Surrogate-model predictions

1. YPd3(111)/NiSb(10-10) stack: ML-r2SCAN+rVV10 work of interfacial separation 2.24 J/m²
2. TiC(100)/Mo2N(101) stack: ML-r2SCAN+rVV10 work of interfacial separation 3.76 J/m²
3. P4/mmm CuAu(110) on P-31m Ta2N(0001): ML-r2SCAN+rVV10 work of interfacial separation 4.45 J/m²
4. P63/mmc PdTe(10-10) on Pnma ScAlO3(100): ML-r2SCAN+rVV10 (remark: this method failed a lab check: work of separation) work of interfacial separation 0.46 J/m²
5. TiAl(101) coating on PdCoO2(01−11) (delafossite structure): ML-r2SCAN+rVV10 (remark: this method has passed no lab check, and failed one on pairs that react) work of separation (WoS) 4.59 J/m²
6. AuZn(110)/monoclinic Ga2O3(100) stack: ML-r2SCAN+rVV10 (remark: this method failed a lab check: work of separation) work of interfacial separation 0.71 J/m²
7. R-3m La2GeI2(0001) on P63mc BeO(10-10): ML-r2SCAN+rVV10 work of interfacial separation 0.28 J/m²
8. Pm-3m TbMg(111) on Pnma GeS(100): ML-r2SCAN+rVV10 (remark: this method failed a lab check: work of separation) work of interfacial separation 2.49 J/m²
9. Ta2C(0001)/YOF(0001) stack: ML-r2SCAN+rVV10 (remark: this method failed a lab check: work of separation) work of interfacial separation 0.69 J/m²
10. Ca2SnO4(010)/SrY2O4(100) stack: ML-r2SCAN+rVV10 work of interfacial separation 1.77 J/m²
11. Ti9Se2(010)/Ag2F(01-11) stack: ML-r2SCAN+rVV10 work of interfacial separation 2.45 J/m²
12. C2/m NbSb2(20-1) on P63/mmc Tc(0001): ML-r2SCAN+rVV10 work of interfacial separation 2.9 J/m²
13. P-6m2 NbN(10-10) on Pm-3m CuAu3(110): ML-r2SCAN+rVV10 work of interfacial separation 1.82 J/m²
14. Ni2Ge(001)/TlInS2(0001) stack: ML-r2SCAN+rVV10 (remark: this method failed a lab check: work of separation) work of interfacial separation 1.2 J/m²
15. TiSi2(001) (Cmcm)/Hf2S(10-12) stack: ML-r2SCAN+rVV10 work of interfacial separation 3.35 J/m²
16. P4/mbm Mo3B2(110) on Pnma BaCeO3(001): ML-r2SCAN+rVV10 (remark: this method failed a lab check: work of separation) work of interfacial separation 2.61 J/m²